# ML estimates (not simulated directly)

amorphous Si47C40H13 at 2.221 g/cm³ by ML-DFT (r2SCAN) (remark: a learned potential made the glass) => static dielectric constant 10
amorphous Al55Hf34Mg11 oxynitride with 17% N by ML-DFT (r2SCAN) (remark: a learned potential made the glass) => static dielectric constant 13
a-ZTO (Zn:Sn = 82:18) by ML-DFT (r2SCAN) (remark: a learned potential made the glass) => static dielectric constant 14
a-In₁₁.₆Ge₁₀.₉Sn₈.₈Hf₃.₉O₆₄.₇ by ML-DFT (r2SCAN) (remark: a learned potential made the glass) => static dielectric constant 14